Approximate values from a learned model for known or invented materials.

[ML-DFT-r2SCAN] Tm2TaZnCo4 (Im-3m): plasma frequency = 3.22 eV